Estimates for ideal, clean interfaces

Formula	Method	Remark	Work of separation [J/m²]
Pm-3m PrB6(111) with an Immm V3B4(001) overlayer	ML-estimated r2SCAN+rVV10	-	3.25
P2_1/m HfSe3(101) with a Pm-3m VRh3(100) overlayer	ML-estimated r2SCAN+rVV10	this method failed a lab check: work of separation	3.05
Pnma SnS(100) on Fddd RuAl2(001)	ML-estimated r2SCAN+rVV10	-	1.22
Fm-3m RbBr(100) with a Fm-3m Ir(111) overlayer	ML-estimated r2SCAN+rVV10	this method failed a lab check: work of separation	0.53